Estimates, from a fitted model

Columns: ML-estimated Poisson coefficient; ML-estimated total thermal conductivity [W/m·K]; ML-estimated point of fusion [kelvins]; ML-estimated Debye temperature [kelvins]
CrCoSn | 0.31 8.6 1314 345
Yb3Ge2 (space group P4/mbm) | 0.25 1.87 1563 206